Learned estimates of DFT results for materials that may not exist

InVSbO6 [P42nm] was studied in ML-r²SCAN+U and HSE06, where its effective e33 along the optimum direction equals 0.3 C/m².

CrSiMoO6 [P-4, #81] was studied in ML-r²SCAN+U and HSE06, where its effective e33 along the optimum direction equals 0.3 C/m².

Mg2Al3Ga4AuSe13 [P21, #4] was studied in ML-r2SCAN, where its effective e33 along the optimum direction equals 0.2 C/m².

GaGeAsSe [P3m1, #156] was studied in ML-r²SCAN+rVV10 and r²SCAN, where its effective e33 along the optimum direction equals 0.1 C/m².

BaAg2HfSe4 [I222] was studied in ML-r²SCAN+rVV10 and r²SCAN, where its effective e33 along the optimum direction equals 0.2 C/m².

Within ML-r²SCAN+U and HSE06, Al3V4SiSbO14 [P42nm] is found to have an effective e33 along the optimum direction of 0.6 C/m².

Within ML-r²SCAN+rVV10 and r²SCAN, SrGa2N2H10 [C2, #5] is found to have an effective e33 along the optimum direction of 0.3 C/m².

ZnIn4Sb4S [R3m, #160] was studied in ML-r2SCAN, where its effective e33 along the optimum direction equals 0.2 C/m².

Ba6Mg6V3Te2PO28 [C2, #5] was studied in ML-r2SCAN, where its effective e33 along the optimum direction equals 0.6 C/m².

Within ML-r²SCAN+rVV10 and r²SCAN, ZnB6N6 [P31m, #157] is found to have an effective e33 along the optimum direction of 0.7 C/m².

Within ML-r2SCAN, ZnGa4As4O [R3m, #160] is found to have an effective e33 along the optimum direction of 0.4 C/m².

LiMgGaF6 [P321, #150] was studied in ML-r2SCAN, where its effective e33 along the optimum direction equals 0.0 C/m².

Cu2TeS [P3m1, #156] was studied in ML-r²SCAN+rVV10 and r²SCAN, where its effective e33 along the optimum direction equals 0.4 C/m².

Within ML-r2SCAN, lithium strontium germanate (Li2SrGeO4) [Pmn21, #31] is found to have an effective e33 along the optimum direction of 0.8 C/m².

MgCdSi2P4 [I-4, #82] was studied in ML-r2SCAN, where its effective e33 along the optimum direction equals 0.1 C/m².

Within ML-r2SCAN, gallium orthotantalate (GaTaO4) [Pnc2, #30] is found to have an effective e33 along the optimum direction of 1.4 C/m².